Cu3RuSe4, ML-estimated thermal conductivity: 5.1 W/(m K) (RT)

ZrScTe, ML-estimated shear modulus: 47.4 GPa (RT)